Machine-learning estimates, not calculations

estimated r2SCAN+rVV10 gives Pm-3n Nb3Pt(110) on R3m Sb2TeSe2(0001) (remark: this method failed a lab check: work of separation) a work of separation of 2.67 J/m².

estimated r2SCAN+rVV10 predicts that P63/mmc Be(10-10) on P6/mmm ScB2(11-20) has a work of separation of 3.7 J/m².

estimated r2SCAN+rVV10 gives a film of TaGe2(10-10) [P6222] on Rb2Se(110) [Fm-3m] (remark: this method failed a lab check: work of separation) a work of separation of 1.02 J/m².

estimated r2SCAN+rVV10 predicts that a film of LiTl(110) [Pm-3m] on CaCl2(100) [Pnnm] (remark: this method failed a lab check: work of separation) has a work of separation of 0.34 J/m².

estimated r2SCAN+rVV10 predicts that a film of TmIn3(100) [Pm-3m] on Pd13Te3(100) [Fd-3m] has a work of separation of 3.28 J/m².

estimated r2SCAN+rVV10 predicts that a film of CoGa(111) [Pm-3m] on Pt2Si3(0001) [P63/mmc] has a work of separation of 4.6 J/m².

estimated r2SCAN+rVV10 predicts that a film of Bi2O2Se(103) [I4/mmm] on KrF2(112) [I4/mmm] has a work of separation of 1.36 J/m².

estimated r2SCAN+rVV10 gives Fd-3m LiGa(111) on P63/mmc Zn(0001) a work of separation of 1.16 J/m².

estimated r2SCAN+rVV10 predicts that P-3m1 SrZn2P2(10-11) on Fd-3m Ge(110) has a work of separation of 0.75 J/m².

estimated r2SCAN+rVV10 predicts that a film of Ag2SeO4(011) [Fddd] on CuInSe2(110) [I-42d] has a work of separation of 0.85 J/m².

estimated r2SCAN+rVV10 predicts that a film of CuAl2(110) [I4/mcm] on Ta3AlC2(0001) [P63/mmc] has a work of separation of 3.99 J/m².

estimated r2SCAN+rVV10 predicts that a film of As2O5(100) [P212121] on SnF3(100) [Fm-3m] has a work of separation of 0.93 J/m².

estimated r2SCAN+rVV10 gives a film of Nb5Si3(110) [I4/mcm] on HoHg(100) [Pm-3m] a work of separation of 3.24 J/m².

estimated r2SCAN+rVV10 gives a film of Ta5B6(111) [Cmmm] on LaOF(001) [P4/nmm] (remark: this method failed a lab check: work of separation) a work of separation of 1.46 J/m².

estimated r2SCAN+rVV10 gives Fm-3m Rb2PtCl6(110) on P41212 SiO2(100) a work of separation of 0.92 J/m².

estimated r2SCAN+rVV10 predicts that Sc(0001) in contact with Al-terminated 211 MAX-structured Nb2AlC(0001) (remark: this method has passed no lab check, and failed one on pairs that react) has a work of separation of 3.32 J/m².